## RbAsS₂ in P2₁, #4
ML-r2SCAN results
bulk elastic modulus: 13.9 GPa

## Zn0.4375Cd0.5625Se/Zn0.125Cd0.8125Mg0.0625Se on Zn0.375Cd0.625Se(001)
ML-HSE06 + spin-orbit coupling results
remark: this method failed a lab check
valence band step from Zn₀.₁₂₅Cd₀.₈₁₂₅Mg₀.₀₆₂₅Se to Zn₀.₄₃₇₅Cd₀.₅₆₂₅Se: 0.01 eV

## U₃InY₇ in Cmc2₁, #36
ML-r2SCAN results
mean linear CTE at 300 K: 10.3 10⁻⁶/K

## ZnNbS₃ in Pm3̄m, #221, (111) slab
ML-r2SCAN+rVV10 results
E_vac − E_F: 5.12 eV

## NaGaTe₂ in I4̄2d, #122, Na vacancy (Vac(Na)) diffusion, ion charge: 1, path: the easiest
ML-r2SCAN+rVV10 on a learned potential's paths results
migration barrier: 0.27 eV

## Ba₆Pt₃Au in P2/m, #10
ML-r2SCAN results
bulk elastic modulus: 25.1 GPa

## Hf in P6₃/mmc, #194, isolated Bi solute atom
ML-r2SCAN results
heat of solution ΔH_sol from the pure element: -0.21 eV

## amorphous Si57Al34B9 oxynitride with 5% N
ML-r2SCAN+rVV10 results
remark: a learned potential made the glass
E-modulus: 83 GPa

## Mn₂SbV₂Se₈ in Imm2, #44
ML-HSE06 results
estimated electronic band gap: 0.00 eV

## LaO₃ in Imm2, #44
ML-r2SCAN and HSE06 results
high-frequency dielectric constant: 3.69

## Ti11In4MoN10 in P63/mmc
ML-r2SCAN results
mean linear CTE at 300 K: 8.3 10⁻⁶/K

## La0.5Y0.5Al0.75Sc0.25O3/YLuO3 on SrTiO3(001)
an ML model of a dielectric-dependent hybrid + spin-orbit coupling results
remark: this method failed a lab check
valence band step from YLuO₃ to La₀.₅Y₀.₅Al₀.₇₅Sc₀.₂₅O₃: -0.51 eV

## junction between GaSb and In₀.₈₇₅Al₀.₁₂₅As₀.₆₂₅P₀.₃₇₅, strained to InP (001)
ML-HSE06 + spin-orbit coupling results
remark: this method failed a lab check
conduction band step from GaSb to In₀.₈₇₅Al₀.₁₂₅As₀.₆₂₅P₀.₃₇₅: -0.69 eV

## Cu2SiS3 in Cc
ML-r2SCAN results
shear modulus of elasticity: 40.1 GPa

## Sb(011̄2)–InSe monolayer interface
ML-r2SCAN+rVV10 with HSE06 band edges results
remark: this method failed a lab check
φ_Bn: 0.28 eV

## La₀.₃₄Al₀.₂₃Si₀.₂₂Hf₀.₂₁O₁.₇₁₅ glass
ML-r2SCAN results
remark: a learned potential made the glass
dielectric constant κ (static): 14.8